ML-r2SCAN gives a cubic CeHf₂N₄(1 1 0) slab in No. 227 an ionization energy of 3.8 eV.

ML-r²SCAN+rVV10 predicts that monoclinic SiTe₄Tl₂ in No. 14 (at 300 kelvin) has a κ_lat without phonon-isotope scattering of 0.26 W/m-K.

ML-r2SCAN gives Ba4EuMn3O12 in C2/m a ΔE_f of -2.7 eV per atom.

ML-r2SCAN gives a monoclinic AgSe₈V₄(4 0 1) slab in No. 12 an E_vac − E_F of 5.4 eV.

ML-r²SCAN+rVV10 with HSE06 band edges predicts that a D03 Fe₃Si (110)/rhombohedral TlBiS₂ (10-14) Schottky contact (remark: this method failed a lab check) has a barrier height Φ_Bn of -0.4 eV.

ML-r²SCAN+rVV10 with HSE06 band edges gives Li_{Zn} in orthorhombic Cd₂Se₃Zn in No. 44 (growth conditions most conducive to defect formation) (remark: further charges may be stable) a defect formation energy at mid-gap of 0.2 eV.

ML-r²SCAN+rVV10 predicts that Cs6Zr2Se11S2 in Cmc21 has a m_e* of 1.4 mₑ.

ML-r2SCAN gives trigonal FeNi₁₈O₃₈ in No. 147 a ΔE_f of -0.8 eV per atom.

ML-r2SCAN predicts that a-Si₀.₇₈La₀.₁₅Ti₀.₀₇O₁.₉₂₅ (remark: a learned potential made the glass) has an estimated E_g including tail states of 3.7 eV.

ML-r2SCAN predicts that monoclinic Cd₂Cs₂O₃ in No. 11 (remark: without LO-TO splitting) has a top zone-centre optical mode of 514 1/cm.

ML-r²SCAN+rVV10, without spin-orbit coupling, over all directions predicts that AgCd2AlSe4 in I-42m has a m_e* of 0.15 mₑ.

ML-r²SCAN+rVV10 gives rhombohedral Sc₄SnTe₃ in No. 166 an estimated E_g of 0.0 eV.

ML-r²SCAN+rVV10 predicts that rhombohedral Ga₂I₆Pb in No. 146 has a m_h* of 1.5 mₑ.

ML-r2SCAN gives CdNi in contact with HfSiO₄, with 2 interfacial O atoms per nm² (remark: a learned potential made the glass; this method failed a lab check) a metal gate effective work function of 4.6 eV.

ML-HSE06+SOC predicts that the interface of InAs with In₀.₆₈₇₅Al₀.₃₁₂₅As₀.₇₅Sb₀.₂₅, coherently strained to (001)-oriented GaSb (remark: this method failed a lab check) has a valence band offset (InAs relative to In₀.₆₈₇₅Al₀.₃₁₂₅As₀.₇₅Sb₀.₂₅) of -0.1 eV.

ML-HSE06+SOC gives the interface of In₀.₂₅Ga₀.₇₅As₀.₈₁₂₅Sb₀.₁₈₇₅ with Al₀.₆₂₅Ga₀.₃₇₅As₀.₄₃₇₅Sb₀.₅₆₂₅, coherently strained to (110)-oriented GaAs₀.₅₆₂₅Sb₀.₄₃₇₅ (remark: this method failed a lab check) a conduction band offset (Al₀.₆₂₅Ga₀.₃₇₅As₀.₄₃₇₅Sb₀.₅₆₂₅ relative to In₀.₂₅Ga₀.₇₅As₀.₈₁₂₅Sb₀.₁₈₇₅) of 0.8 eV.

ML-r2SCAN predicts that tetragonal Ca₃Ga₂O₁₂Si₃ in No. 82 (remark: without LO-TO splitting) has a top zone-centre optical mode of 986 1/cm.

ML-r2SCAN predicts that Nb₃Be in contact with Al₂O₃ (remark: a learned potential made the glass; this method failed a lab check) has a metal gate effective work function of 3.9 eV.

ML-r2SCAN gives Pd₂As in contact with GaAs (110) an energy per unit interface area of 0.6 J m-2.

ML-HSE06 predicts that cubic GeLiN in No. 216 has a clamped-ion dielectric permittivity ε(∞) of 7.2.

ML-r²SCAN+rVV10 predicts that a-Si₀.₆₁Al₀.₃₉OxNy (N/(N+O) = 0.28) (remark: a learned potential made the glass) has a tensile modulus of 139 GPa.

ML-r2SCAN predicts that Pb3Sc on amorphous HfO2 (remark: a learned potential made the glass) has a W_sep (unrelaxed) of 1.5 J m-2.

ML-r2SCAN gives VPt on In2AsP(001) an energy per unit interface area of 0.7 J m-2.

ML-r²SCAN+rVV10 gives amorphous Al38Sc25B20Sr17 oxynitride with 59% N (remark: a learned potential made the glass) a ΔE_f of -2.1 eV per atom.